{"formula": "Al2 Pt3 Zn1", "sg": "No. 74", "xc": "ML-r²SCAN", "incompressibility [GPa]": 198}
{"formula": "Tl impurity in Cu at T = 450 K", "xc": "ML-r²SCAN", "free energy of grain boundary segregation [eV]": -0.76}
{"formula": "Li2Ti3Ge2AuIn3", "sg": "P3m1", "xc": "ML-HSEsol", "ε_s": 30.4}
{"formula": "strontium selenide", "sg": "No. 225", "case": "dysprosium substitutional on strontium (Dy_Sr)", "xc": "ML-r2SCAN+rVV10 with HSE06 band edges", "remark": "further charges may be stable; 4f levels left out", "(+/0) donor level above the valence band [eV]": 3.03}
{"formula": "Ca1 Cu4 Zn2 (1 0 1)", "sg": "No. 139", "xc": "ML-r²SCAN", "surface energy γ [J m-2]": 1.21}
{"formula": "As3 Ba10 Mg4 Te3", "sg": "No. 148", "xc": "ML-r²SCAN", "incompressibility [GPa]": 22.9}
{"formula": "CaSO4", "sg": "I41/amd", "xc": "ML-r²SCAN", "hole mass [m_0]": 4.1}
{"formula": "Be2 Cu1 O14 P4", "sg": "No. 14", "xc": "ML-HSE", "optical permittivity ε_opt": 2.64}
{"formula": "Cr3 Mg2 Sc1 Se8", "sg": "No. 166", "xc": "ML-HSE", "optical permittivity ε_opt": 7.41}
{"formula": "Co1 P4 Pd3 Y2", "sg": "No. 115", "xc": "ML-r²SCAN", "predicted E_g [eV]": 0.00}
{"formula": "C7 Mg3 Mo8", "sg": "No. 187", "xc": "ML-r²SCAN", "plasma energy [eV]": 3.18}
{"formula": "K1 O4 Pd2", "sg": "No. 88", "xc": "ML-r²SCAN", "plasma energy [eV]": 1.40}
{"formula": "As3 Ga3 Sc10", "sg": "No. 189", "xc": "ML-r²SCAN", "predicted E_g [eV]": 0.00}
{"formula": "Zr3Au on BAs(001)", "xc": "ML-r²SCAN", "energy per unit interface area [J m-2]": 0.01}
{"formula": "Ce3 Cu1 Ge1 S7", "sg": "No. 173", "xc": "ML-HSE", "optical permittivity ε_opt": 6.24}
{"formula": "Cr1 O14 Os1 Pt1 Tl2 W2 (1 1 3)", "sg": "No. 38", "xc": "ML-r²SCAN", "surface energy γ [J m-2]": 0.78}